Machine-learning estimates, not calculations

crystal, theory, remark, interfacial work of separation [J m⁻²]
Nb5B6(010)/monoclinic BiVO4(010) interface, surrogate r2SCAN+rVV10, this method failed a lab check: work of separation, 2.51
Fm-3m NaBr(100) on I4/mcm TlInTe2(110), surrogate r2SCAN+rVV10, -, 0.24
IrGe(011)/Nb4N5(100) interface, surrogate r2SCAN+rVV10, -, 1.94
NaI(100)/NaMgAs(001) interface, surrogate r2SCAN+rVV10, -, 0.41
P63/mmc Ti2AlN(0001) on Fm-3m DyH2(110), surrogate r2SCAN+rVV10, -, 2.16
Pm-3m VRh3(111) on P63/mmc K3Bi(0001), surrogate r2SCAN+rVV10, this method failed a lab check: work of separation, 1.29
SrZn2P2(0001)/Bi2O2S(021) interface, surrogate r2SCAN+rVV10, -, 0.72
In2O3(110)/BeS(110) interface, surrogate r2SCAN+rVV10, -, 2.26
NbTe2(10-1)/Pd4S(001) interface, surrogate r2SCAN+rVV10, -, 1.66
Mo(110)/NiSi(111) (MnP structure), surrogate r2SCAN+rVV10, "this method has passed no lab check, and failed one on pairs that react", 4.26
Pbam PbZrO3(001) on Pm-3m UO3(100), surrogate r2SCAN+rVV10, -, 1.31
CoGa3(100)/Ni(111) interface, surrogate r2SCAN+rVV10, -, 3.42
P4/nmm NdOCl(001) on P-3m1 La2O3(0001), surrogate r2SCAN+rVV10, -, 0.42
Mo3Ga(111)/Y4C5(100) interface, surrogate r2SCAN+rVV10, -, 2.46
Pm-3m TbZn(100) on Im-3m Li(100), surrogate r2SCAN+rVV10, -, 1.73
LaSe(100)/TbMg(110) interface, surrogate r2SCAN+rVV10, -, 1.04
Pm-3m AuZn(111) on R-3m CaCN2(01-12), surrogate r2SCAN+rVV10, this method failed a lab check: work of separation, 0.89
I-42m V3S(101) on Pm-3m TbHg(111), surrogate r2SCAN+rVV10, -, 2.93
ScRh3(100)/Cu3Sn(001) interface, surrogate r2SCAN+rVV10, -, 3.65
Pmmn TaNi3(100) on I4/m Nb4N5(100), surrogate r2SCAN+rVV10, -, 2.95
Pt6Si5(001)/1T'-MoTe2(001) interface, surrogate r2SCAN+rVV10, -, 1.31
SrTiO3(110)/Ba3P14(010) interface, surrogate r2SCAN+rVV10, -, 0.9
NiB(010)/ThGe(100) interface, surrogate r2SCAN+rVV10, -, 2.83
Al(001)/ZrO2(001) (tetragonal zirconia structure), surrogate r2SCAN+rVV10, this method failed a lab check: a work of adhesion's change between two substrates, 1.24
V(110)/SiO2(110) (rutile structure), surrogate r2SCAN+rVV10, this method failed a lab check: a work of adhesion's change between two substrates, 2.11
P63/mmc Nb2GaC(10-10) on Immm K2PtS2(011), surrogate r2SCAN+rVV10, this method failed a lab check: work of separation, 0.61
YB2(10-11)/Al(110) interface, surrogate r2SCAN+rVV10, -, 2.38
Cmc21 Si2N2O(010) on P212121 As2O5(101), surrogate r2SCAN+rVV10, -, 1.98
Fd-3m YRh2(111) on Fm-3m ScSe(100), surrogate r2SCAN+rVV10, -, 1.91
HfRu(111)/Ge(110) interface, surrogate r2SCAN+rVV10, this method failed a lab check: work of separation, 3.77
Ir2Si(100)/Cu2HgSiS4(010) interface, surrogate r2SCAN+rVV10, this method failed a lab check: work of separation, 1.85
Ag(001)/Sb2O3(100) (valentinite structure), surrogate r2SCAN+rVV10, this method failed a lab check: a work of adhesion's change between two substrates, 0.45